Q: What does ML-r2SCAN give for glassy Sr0.43Si0.34Ti0.23O1.57 (remark: a learned potential made the glass)?
A: The predicted gap with tail states is 3.55 eV.

Task: estimate the ML-r2SCAN result for glassy Te0.65Mg0.35OxNy (N/(N+O) = 0.4) (remark: a learned potential made the glass).
Answer: predicted gap with tail states 1.91 eV